At the ML-r2SCAN+rVV10 level, RbNaAgSb (P21/m) shows an effective mass of holes of 1.28 m0.

According to ML-DFT-r2SCAN, Ga42Te35Sn23 glass (remark: a learned potential made the glass) has a static dielectric constant of 25.1.

According to ML-r2SCAN+U+rVV10, CdMn2Cl6 (P-31m, No. 162) has an effective mass of holes of 4.2 m0.

According to ML-r2SCAN+rVV10 with HSE06 band edges, platinum diselenide monolayer in contact with chromium (110) (remark: this method failed a lab check) has an electron barrier height of 1.24 eV.

At the ML-DFT-r2SCAN level, Ag5AlSn2 (Pbam, No. 55) shows a ħω_p of 6.35 eV.

At the ML-DFT-HSE06 level, MgZnSc2GeTe3 (Pc, No. 7) shows a ΔHf of -0.97 eV per atom.

According to ML-DFT-r2SCAN, ScZr2Bi (Cmcm, No. 63) has a ħω_p of 2.49 eV.

At the ML-DFT-r2SCAN level, ScPd3 in contact with SiGe (001) shows an interfacial energy of 0.11 J m-2.

According to ML-DFT-r2SCAN, the La2ZnGe2(110) surface (C2/m, No. 12) has a r²SCAN adsorption energy of O of -2.25 eV.

According to ML-DFT-r2SCAN, YNiC2 (Amm2) has a ΔHf of -0.43 eV per atom.

According to ML-DFT-r2SCAN, a neutral Fe vacancy in Al2Fe5Pd13Au2 (Fm-3m) (Fe-rich) has an energy of formation of 1.02 eV.

At the ML-r2SCAN+rVV10 level, Pu2H2Br3Cl (P3m1, No. 156) shows a predicted VBM–CBM gap of 0.57 eV.